Machine-learning estimates, not calculations

Pm3̄m CoGa(110)/C2/m SrBi₂O₄(100) | ML-predicted r2SCAN+rVV10 (remark: this method failed a lab check: work of separation) | work of separation 0.43 J/m²
I4/mmm VNi₃(112)/I4̄2d CuGaSe₂(101) | ML-predicted r2SCAN+rVV10 (remark: this method failed a lab check: work of separation) | work of separation 2.17 J/m²
Fm3̄m Pd(111)/Im3̄m Ta(111) | ML-predicted r2SCAN+rVV10 | work of separation 5.15 J/m²
P6/mmm ThNi₂(101̄1)/P6₃/mmc Mg(101̄0) | ML-predicted r2SCAN+rVV10 | work of separation 2.09 J/m²